Surrogate-model predictions for known or invented materials (not calculations)

| Crystal | Method | Remark | Electron Schottky barrier [eV] |
|---|---|---|---|
| RhTe contact on AlGaSb2(110) | ML-r2SCAN with HSE06 band edges | this method failed a lab check | 0.53 |
| La3Se4 contact on AlGaN2(0001) | ML-r2SCAN with HSE06 band edges | this method failed a lab check | 0.51 |